Estimated by a model fitted to DFT

Ca3AsN(110) (Pnma) deposited on Ca3GeO(110) (Imma) by estimated r2SCAN+rVV10 → work per unit area to separate the interface into two free surfaces 2.38 J/m2
Fm-3m Pt(111) on Pm-3m KMgF3(100) by estimated r2SCAN+rVV10 (remark: this method failed a lab check: work of separation) → work per unit area to separate the interface into two free surfaces 0.65 J/m2